Surrogate-model predictions

ordered Hf0.5Zr0.5O2 (space group Pc, monoclinic), aluminum–iron complex (Al_{Zr}–Fe_{Zr}), an ordered alloy | ML-HSE06 (remark: shallow levels aren't counted) | transition level ε(+/2+) measured from the VBM: 0.41 eV
β-Ga2O3 (space group C2/m), Mn on Ga's site next to interstitial Cl | ML-predicted HSE06 | pair binding energy for (Mn_{Ga}–Cl_{i})[-] formed from Mn_{Ga}[-] + Cl_{i}[0] (positive means attraction): 0.56 eV